{"formula": "In0.75Al0.25P/In0.0625Al0.25Ga0.6875As0.4375Sb0.5625 on InP(001)", "xc": "ML-HSE06+SOC", "remark": "this method failed a lab check", "conduction band offset E_c(second layer) − E_c(first layer) [eV]": 0.09}